Crystal, Symmetry, Case, Method, Remark, Acceptor level (0/-) above E_v [eV]
O3 Si1 Zn1, "Pnma, orthorhombic", N substituting for O (N_O), ML-r²SCAN with HSE06 band edges, further charges may be stable, 2.1